Learned estimates of DFT results for real and hypothetical materials:

When As₂IrY₃ (space group No. 12) is calculated with ML-r²SCAN, the estimated VBM–CBM gap is 0.0 eV.